compound  space group  case  theory  result
Ra2HoAsO6  Fm-3m, no. 225  -  ML-r²SCAN  Tr(κ_L)/3 of the isotopically pure material at 300 K (BTE, r2SCAN functional) 7.7 W m⁻¹ K⁻¹
CaCu2O4 (calcium copper oxide)  I41/a, no. 88  -  ML-r²SCAN+rVV10  Tr(κ_L)/3 of the isotopically pure material at 300 K (BTE, r2SCAN functional) 18.4 W m⁻¹ K⁻¹
SrCa2Zn3Te2S4  C2/m  at 300 K  ML-r²SCAN+rVV10  monoisotopic lattice thermal conductivity 2.57 W m⁻¹ K⁻¹
Cs4CuAlTe4 (cesium copper aluminum telluride)  I222, no. 23  -  ML-r²SCAN  Tr(κ_L)/3 of the isotopically pure material at 300 K (BTE, r2SCAN functional) 0.37 W m⁻¹ K⁻¹
Rb8As2Te  Immm  at 300 K  ML-r²SCAN+rVV10  monoisotopic lattice thermal conductivity 0.40 W m⁻¹ K⁻¹
InIrS3 (indium iridium sulfide)  R-3, no. 148  temperature: 300  ML-r²SCAN+rVV10  Tr(κ_L)/3 of the isotopically pure material at 300 K (BTE, r2SCAN functional) 7.8 W m⁻¹ K⁻¹
Ca4HfCoNi2F18  R-3m  at 300 K  ML-r²SCAN+U  monoisotopic lattice thermal conductivity 2.72 W m⁻¹ K⁻¹
BaSn2S3 (barium tin sulfide)  P21/m, no. 11  300 K  ML-r²SCAN+rVV10  monoisotopic lattice thermal conductivity 1.06 W m⁻¹ K⁻¹